Machine-learning estimates, not calculations

We ran ML-estimated HSE06 on the Mo$_{\mathrm{Ga}}$–Si$_{\mathrm{N}}$ center in gallium nitride (GaN) and found that its binding energy (positive if they attract) (Mo_Ga(+2) + Si_N(+1) → Mo_Ga–Si_N(+3)) is 0.81 eV. We ran ML-HSE06 on the Si$_{\mathrm{Mo}}$–K$_{\mathrm{i}}$ center in 2H-molybdenum disulfide and found that its binding energy (positive if they attract) (Si_Mo(-1) + K_i(+1) → Si_Mo–K_i(0)) is 0.66 eV. We ran ML-estimated HSE06 on the Sn$_{\mathrm{Si}}$–Mn$_{\mathrm{i}}$ center in sinoite (disilicon dinitride oxide) and found that its binding energy (positive if they attract) (between neutral defects) is 0.94 eV. When Sc on Ga's site next to a vacancy of As in CuAu-I ordered InGaAs2 (P-4m2) (an ordered alloy) is calculated with ML-estimated HSE06, the binding energy (positive if they attract) (Sc_Ga(0) + v_As(+1) → Sc_Ga–v_As(+1)) is 0.29 eV. We ran ML-HSE06 on the V$_{\mathrm{In}}$–Ni$_{\mathrm{i}}$ center in cubic indium oxide and found that its binding energy (positive if they attract) (between neutral defects) is 3.74 eV. We ran ML-estimated HSE06 on interstitial Cu next to interstitial O in diamond cubic Si (Fd-3m) and found that its binding energy (positive if they attract) (between neutral defects) is 0.24 eV. When the Hf$_{\mathrm{Sc}}$–Mg$_{\mathrm{Sc}}$ center in bixbyite scandium oxide is calculated with ML-predicted HSE06, the binding energy (positive if they attract) (Hf_Sc(+1) + Mg_Sc(-1) → Hf_Sc–Mg_Sc(0)) is 0.33 eV. When the Ca$_{\mathrm{Sn}}$–Nb$_{\mathrm{Sn}}$ center in rutile tin dioxide (No. 136) is calculated with ML-predicted HSE06, the binding energy (positive if they attract) (Ca_Sn(0) + Nb_Sn(+1) → Ca_Sn–Nb_Sn(+1)) is 0.64 eV. When the Ga$_{\mathrm{Si}}$–Li$_{\mathrm{Si}}$ center in 4H-silicon carbide is calculated with estimated HSE06, the binding energy (positive if they attract) (Ga_Si(-1) + Li_Si(-3) → Ga_Si–Li_Si(-4)) is -1.53 eV. We ran estimated HSE06 on the Ba$_{\mathrm{Al}}$–Zn$_{\mathrm{Al}}$ center in alpha-alumina and found that its binding energy (positive if they attract) (Ba_Al(-1) + Zn_Al(-1) → Ba_Al–Zn_Al(-2)) is -0.36 eV. When the Li$_{\mathrm{Al}}$–C$_{\mathrm{i}}$ center in aluminum arsenide (AlAs) is calculated with surrogate HSE06, the binding energy (positive if they attract) (Li_Al(-1) + C_i(+1) → Li_Al–C_i(0)) is 1.99 eV. We ran ML-predicted HSE06 on Ti on Zr's site next to interstitial F in HfZrO4 (Pc) (an ordered alloy) and found that its binding energy (positive if they attract) (Fermi level at the host's own trapped hole's level) is 0.04 eV. We ran estimated HSE06 on the C$_{\mathrm{i}}$–Cl$_{\mathrm{i}}$ center in 2H-tungsten diselenide (No. 194) and found that its binding energy (positive if they attract) (C_i(-1) + Cl_i(0) → C_i–Cl_i(-1)) is 1.41 eV. We ran ML-HSE06 on As on Ge's site next to interstitial Cr in alpha-quartz GeO2 (P3121) and found that its binding energy (positive if they attract) (As_Ge(-1) + Cr_i(0) → As_Ge–Cr_i(-1)) is 1.39 eV. When Be on B's site next to Cd on B's site in cubic BAs (F-43m) is calculated with estimated HSE06, the binding energy (positive if they attract) (between neutral defects) is 0.6 eV. When the Fe$_{\mathrm{Al}}$–In$_{\mathrm{Al}}$ center in aluminum nitride (AlN) is calculated with ML-predicted HSE06, the binding energy (positive if they attract) (between neutral defects) is 0.01 eV. When the Ta$_{\mathrm{Hf}}$–Na$_{\mathrm{i}}$ center in ferroelectric orthorhombic hafnium oxide is calculated with ML-HSE06, the binding energy (positive if they attract) (Ta_Hf(-4) + Na_i(+1) → Ta_Hf–Na_i(-3)) is 1.43 eV. We ran surrogate HSE06 on the Li$_{\mathrm{B}}$–Cr$_{\mathrm{i}}$ center in c-boron nitride and found that its binding energy (positive if they attract) (Li_B(-2) + Cr_i(+2) → Li_B–Cr_i(0)) is 3.99 eV. When Al on C's site next to interstitial N in C (Fd-3m) is calculated with ML-estimated HSE06, the binding energy (positive if they attract) (between neutral defects) is 3 eV. We ran surrogate HSE06 on Li on Ga's site next to interstitial Na in beta-Ga2O3 (C2/m) and found that its binding energy (positive if they attract) (Li_Ga(+1) + Na_i(+1) → Li_Ga–Na_i(+2)) is 0.28 eV. When the C$_{\mathrm{Zr}}$–Na$_{\mathrm{Zr}}$ center in zirconium silicate (ZrSiO$_{4}$) (No. 141) is calculated with estimated HSE06, the binding energy (positive if they attract) (C_Zr(0) + Na_Zr(0) → C_Zr–Na_Zr(0)) is 1.65 eV. When I on N's site next to Zn on Si's site in β-Si3N4 (P63/m) is calculated with ML-HSE06, the binding energy (positive if they attract) (I_N(+2) + Zn_Si(0) → I_N–Zn_Si(+2)) is 2.17 eV. We ran ML-predicted HSE06 on the Sr$_{\mathrm{Mg}}$–H$_{\mathrm{i}}$ center in magnesium oxide (MgO) and found that its binding energy (positive if they attract) (Sr_Mg(0) + H_i(+1) → Sr_Mg–H_i(+1)) is 0.21 eV. We ran ML-HSE06 on La on Ga's site next to Se on As's site in zinc-blende GaAs (F-43m) and found that its binding energy (positive if they attract) (La_Ga(0) + Se_As(+1) → La_Ga–Se_As(+1)) is 0.22 eV. When the C$_{\mathrm{Si}}$–Li$_{\mathrm{i}}$ center in low quartz (silica) is calculated with ML-estimated HSE06, the binding energy (positive if they attract) (Fermi level at mid-gap) is 0.23 eV. We ran surrogate HSE06 on the Ti$_{\mathrm{Ga}}$–H$_{\mathrm{i}}$ center in IGZO (InGaZnO$_{4}$) (No. 10) (atomically ordered alloy) and found that its binding energy (positive if they attract) (Ti_Ga(+1) + H_i(+1) → Ti_Ga–H_i(+2)) is -0.25 eV. We ran estimated HSE06 on the Be$_{\mathrm{La}}$–C$_{\mathrm{O}}$ center in hexagonal lanthanum oxide (No. 164) and found that its binding energy (positive if they attract) (between neutral defects) is 3.61 eV. When the Be$_{\mathrm{Si}}$–Mo$_{\mathrm{Si}}$ center in hafnium silicate (HfSiO$_{4}$) (No. 141) is calculated with ML-HSE06, the binding energy (positive if they attract) (Fermi level at mid-gap) is 1.03 eV. When the Sn$_{\mathrm{Zn}}$–Zr$_{\mathrm{Zn}}$ center in zinc oxide (ZnO) is calculated with ML-predicted HSE06, the binding energy (positive if they attract) (Sn_Zn(+2) + Zr_Zn(+2) → Sn_Zn–Zr_Zn(+4)) is -1.63 eV. When the N$_{\mathrm{O}}$–W$_{\mathrm{Y}}$ center in C-type yttrium oxide is calculated with ML-HSE06, the binding energy (positive if they attract) (between neutral defects) is 3.24 eV. We ran estimated HSE06 on Nb on Zr's site next to Te on O's site in monoclinic ZrO2 (P21/c) and found that its binding energy (positive if they attract) (between neutral defects) is 0.53 eV. When the K$_{\mathrm{Sn}}$–Mn$_{\mathrm{i}}$ center in alpha-tin monoxide is calculated with ML-HSE06, the binding energy (positive if they attract) (Fermi level at mid-gap) is 0.8 eV.